Rough figures, taken from calculations and perturbed at random.

For substitutional Mg on the Ga or In site at the In0.5Ga0.5P/GaAs(001) heterointerface (1.56·10¹⁴ at./cm²), the energy on the Ga site in the first atomic layer of In0.5Ga0.5P relative to the main interface site at the approximate r2SCAN meta-GGA level of theory is about -0.03 eV.
Here the energy on the Ge site in the third Si0.75Ge0.25 atomic layer relative to the main interface site for Bi_Ge or Bi_Si at the interface between Si and the Si0.75Ge0.25(001) substrate (1.66·10¹⁴ at./cm²) (remark: the alloy is an ordered stand-in) is given by approximate r2SCAN meta-GGA as 0.00 eV.
Approximate r2SCAN meta-GGA | an interfacial In_Ge or In_Si defect in the Si0.5Ge0.5/Si(111) heterostructure (1.95·10¹⁴ at./cm²) (remark: the alloy is an ordered stand-in) | energy at the substitutional site in the sixth Si atomic layer relative to the main interface site | 0.22 eV
Entry for an interfacial Mg_Ge or Mg_Si defect in the Si0.75Ge0.25/Si(110) heterostructure (1.19·10¹⁴ at./cm²) (remark: another sort of site lies lower; the alloy is an ordered stand-in): approximate r2SCAN meta-GGA energy of an interstitial at the interface relative to the main interface site = about -0.07 eV.
Approximate HSE06 hybrid DFT predicts the relative energy E_rel on a lattice site in the 1st atomic plane of Ge (main interface site taken as zero) for selenium occupying Ge or Si lattice sites at the interface of germanium on (110)-oriented silicon (1.59·10¹⁴ at./cm²) to be about 0.07 eV.
Checked the approximate HSE06 hybrid DFT E(Si site, 3rd atomic layer of Si) − E(main interface site) for S in place of Ge or Si at the interface of Ge on Si(111) (1.95×10¹⁴ per cm²) and got about 0.05 eV.
The approximate HSE06 hybrid DFT number for the E_rel (N site, In0.25Ga0.75N interior, main interface site = 0) of In0.25Ga0.75N on (0001) GaN with Se substitution for N at the interface (2.85·10¹⁴ at./cm²) is about 0.13 eV.
Turning to In0.25Ga0.75As on (001) GaAs with Te substitution for As at the interface (1.56·10¹⁴ at./cm²), the approximate r2SCAN meta-GGA E_rel (As site, GaAs interior, main interface site = 0) amounts to about 0.10 eV.
Turning to O in an interfacial interstitial site of the Si0.75Ge0.25/Si(001) heterostructure (1.69·10¹⁴ at./cm²) (remark: the alloy is an ordered stand-in; a nearly equal site gives another shift), the approximate r2SCAN meta-GGA E(interstitial in Si interior) − E(main interface site) amounts to about 0.03 eV.
